Estimated by a model fitted to DFT

We ran ML-estimated r2SCAN+rVV10 on I4/mcm Ba₃SiO₅(001) on a Pnma Ca₂Si(001) substrate and found that its interfacial work of separation is 0.68 J m⁻². We ran ML-estimated r2SCAN+rVV10 on Pm3̄m PaIr₃(100) on a Fd3̄m PrPt₂(111) substrate and found that its interfacial work of separation is 4.48 J m⁻². When R-3m Bi2Se3(0001) on I41/amd LuVO4(100) is calculated with ML-estimated r2SCAN+rVV10, the interfacial work of separation is 0.28 J m⁻². We ran ML-estimated r2SCAN+rVV10 on Im3̄m Na(100) on a P4/nmm BiOF(001) substrate (remark: this method failed a lab check: work of separation) and found that its interfacial work of separation is 0.58 J m⁻². We ran ML-estimated r2SCAN+rVV10 on I4/mmm MoSi₂(101) on an I4/mcm CuAl₂(110) substrate and found that its interfacial work of separation is 2.99 J m⁻². We ran ML-estimated r2SCAN+rVV10 on Im3̄m Ta(100) on a P2₁3 RuGe(100) substrate (remark: this method failed a lab check: work of separation) and found that its interfacial work of separation is 4.75 J m⁻². We ran ML-estimated r2SCAN+rVV10 on P6/mmm YCo5(0001) on P42/mnm TaO2(101) and found that its interfacial work of separation is 2.85 J m⁻². When I-42m Cu2CdSiTe4(001) on I-42d ZnSnSb2(100) is calculated with ML-estimated r2SCAN+rVV10, the interfacial work of separation is 0.55 J m⁻².